Machine-learning estimates, not calculations

Q: What does ML-r2SCAN+rVV10 give for Cmcm CrB(021) on P42/mnm TiO2(110) (remark: this method failed a lab check: work of separation)?
A: The work of interfacial separation is 2.57 J/m^2.

Q: What does ML-r2SCAN+rVV10 give for L12 TmIn3(110) with a tetragonal Ti5Si4(101) overlayer?
A: The work of interfacial separation is 2.41 J/m^2.

Q: What does ML-r2SCAN+rVV10 give for Fm-3m NiSi2(110) on P42/mnm TiO2(101) (remark: this method failed a lab check: work of separation)?
A: The work of interfacial separation is 0.96 J/m^2.

Q: What does ML-r2SCAN+rVV10 give for rhombohedral BaSnF6(01-12) with a monoclinic Ta2O5(100) overlayer?
A: The work of interfacial separation is 0.81 J/m^2.